Values estimated by a neural network (not calculations).

| formula | space group | system | functional | remark | result |
|---|---|---|---|---|---|
| ZrGa contact on InAs(110) | - | - | ML-r2SCAN | - | interfacial energy γ 0.00 J/m² |
| AcMnPtO6 | P312 | (0001) surface | an ML model of the study of adsorption in HSE06 (starting from r2SCAN's structures) | - | HSE06 adsorption energy of CO -0.87 eV |
| NiSnO3 | R-3c | - | ML-DD-r2SCANH with spin-orbit coupling | - | predicted energy gap 3.66 eV |
| Fr2CsGdF6 | P2_1/c | neutral Cs-site vacancy (V_Cs), Cs-rich | ML-r2SCAN | - | formation energy 6.55 eV |
| InAs0.375P0.625/Al0.375Ga0.625Sb on Al0.8125Ga0.1875Sb(001) | - | - | ML-HSE06+SOC | this method failed a lab check | conduction band offset (Al0.375Ga0.625Sb relative to InAs0.375P0.625) 0.92 eV |
| AgAuHg | I4mm | (001) surface | ML-r2SCAN+rVV10 | - | E_surf 0.94 J/m² |
| amorphous In0.9Ba0.1O1.24N0.14 on Ga2AsSb | - | - | ML-r2SCAN with hybrid band edges | a learned potential made the glass; this method failed a lab check | conduction band offset (In0.9Ba0.1O1.24N0.14 relative to Ga2AsSb) -0.64 eV |
| Y3NiN | Cmcm | - | ML-r2SCAN | - | predicted energy gap 0.00 eV |
| Dy3Hg4Cd | P4/mmm | - | ML-r2SCAN+rVV10 | - | Drude plasma energy ħΩ_p 4.50 eV |
| ScNi2 contact on BeTe(110) | - | - | ML-r2SCAN | - | interfacial energy γ 0.30 J/m² |
| C5H6NO3P | Pna2_1 | - | ML-r2SCAN+rVV10 | - | predicted energy gap 3.74 eV |
| Na3LiU2W4S15O5 | Pnma | (010) surface | ML-r2SCAN | - | valence band maximum below the vacuum level 5.78 eV |
| Li8N2Te | I41md | O on N's site | ML-HSE06 | further charges may be stable | trap level Et − Ev (+1/0) 3.05 eV |
| Zn(0001) on MgO(001) (rock salt structure) | - | - | ML-r2SCAN+rVV10 with HSE06 band edges | - | ΦBn 3.57 eV |
| Cs2RbFeF6 | R-3m | at 300 K | ML-r2SCAN+U | - | lattice thermal conductivity κ_pure of isotopically pure material 0.72 W/(m K) |
| Zr2Rh contact on Si(100) | - | - | ML-r2SCAN | - | interfacial energy γ -0.59 J/m² |
| Fe2Pd8Pt | C2/m | - | ML-r2SCAN, quasi-harmonic to first order | - | average linear CTE at 300 K (r2SCAN) 12.2 ×10⁻⁶ K⁻¹ |
| HfTe3 | P2_1/m | - | ML-r2SCAN+D4 | - | predicted energy gap 0.00 eV |
| Sr3Ge2P4 | P2_1/c | at 300 K | ML-r2SCAN+rVV10 | - | lattice thermal conductivity κ_pure of isotopically pure material 4.8 W/(m K) |
| amorphous Sb23As14Se63 | - | - | ML-r2SCAN+rVV10 | a learned potential made the glass | formation energy per atom -0.10 eV atom⁻¹ |
| Rb2ZrSi2O7 | P2_1/m | - | ML-r2SCAN | - | mh* 4.3 m_e |
| monolayer PdS2 on CuZn(110) | - | - | ML-r2SCAN+rVV10 with HSE06 band edges | this method failed a lab check | ΦBn 0.60 eV |
| amorphous Ba0.6Ti0.4O1.4 on monolayer WSe2 | - | - | ML-r2SCAN with hybrid band edges | a learned potential made the glass; this method failed a lab check | conduction band offset (Ba0.6Ti0.4O1.4 relative to WSe2) 2.93 eV |
| Cmcm InPO4(011) on Fm-3m Ni(100) | - | - | ML-r2SCAN+rVV10 | this method failed a lab check | work of separation 1.84 J/m² |
| Cs3NaMo2S8 | P21 | - | ML-HSE06 | - | predicted energy gap 2.19 eV |
| Ti4CoIr3 | R-3m | - | ML-r2SCAN | - | average linear thermal expansion coefficient at 300 K 8.0 ×10⁻⁶ K⁻¹ |
| TiSn2 | Fddd | - | ML-r2SCAN | - | average linear thermal expansion coefficient at 300 K 14.1 ×10⁻⁶ K⁻¹ |
| Zr | Im-3m | dilute-limit W incorporation | ML-r2SCAN | - | impurity solution energy relative to its pure element 1.18 eV |
| interface of Pb0.5Sr0.5SnO3 with CaSnO3 (substrate: LaScO3(001)) | - | - | an ML model of a dielectric-dependent hybrid+SOC | this method failed a lab check | conduction band offset (CaSnO3 relative to Sr0.5Pb0.5SnO3) 0.10 eV |
| HfO2 | Pbca | Al substituting for Hf (Al_Hf) | ML-r2SCAN with HSE06 band edges | further charges may be stable | trap level Et − Ev (0/-1) 1.11 eV |
| PbO(100) [Pbcm] on top of GaN(111)A [F-43m] | - | - | ML-r2SCAN+rVV10 with HSE06 band edges | - | valence band offset (PbO relative to GaN) 0.49 eV |
| Ag2CdSiS4 | Pna21 | neutral Si vacancy, Si-rich | ML-r2SCAN+rVV10 | - | formation energy 4.87 eV |